The following values are all machine-learning estimates of the named functional's results, rather than calculations or measurements. Some random noise has been added.

Modelling Ru substituting for Si adjacent to Sr substituting for Si in zincblende SiGe (No. 216, an ordered alloy) with ML-hybrid DFT (HSE06), one finds that the binding energy (positive if they attract) (between neutral defects) is 0.6 eV.
For the complex formed when interstitial chromium joins the vacancy-centred TeV cluster in Si, the ML-hybrid DFT (HSE06) trap binding energy (last interstitial only, all species neutral, positive if trapped) is 3.12 eV.
For reference, the ML-hybrid DFT (HSE06) binding energy (energy cost of separating the pair) for neutral pair from neutral constituents for a complex of an interstitial oxygen atom and an interstitial niobium atom in germanium is 0.6 eV.
According to ML-hybrid DFT (HSE06), the binding energy (positive if they attract) (between neutral defects) for B on Si's site next to Li on Si's site in zinc-blende SiGe (F-43m, an ordered alloy) equals 0.8 eV.
System: Se on Ge's site next to interstitial Pt in zinc-blende SiGe (F-43m, an ordered alloy); functional: ML-hybrid DFT (HSE06); binding energy (positive if they attract) (between neutral defects): 1.4 eV.
For reference, the ML-hybrid DFT (HSE06) overall binding energy for a cluster of one As and two Te substituted next to a vacancy in diamond cubic Si (Fd-3m) (remark: all defects neutral) is 7.1 eV.
Going by ML-hybrid DFT (HSE06), the Eb (neutral pair from neutral constituents, isolated defects minus complex) for a Ta–Na defect pair (Ta(i)–Na(i)) in diamond-cubic germanium (No. 227) should be 0.86 eV.
With the ML-hybrid DFT (HSE06) functional, the binding energy of the complex (neutral pair from neutral constituents, > 0 is attractive) for a pair made of antimony at a substitutional site and an interstitial sodium atom in Si works out to 0.39 eV.
Turning to the $\mathrm{Al_{i}}$–$\mathrm{Zn_{i}}$ pair in Si (silicon), the ML-hybrid DFT (HSE06) binding energy (positive = bound) for neutral defects amounts to about 0.8 eV.
Property: pair binding energy for neutral defects (positive means attraction); system: Hf on Ge's site next to Mn on Si's site in zinc-blende SiGe (F-43m, an ordered alloy); ML-hybrid DFT (HSE06) value: about 1.2 eV.
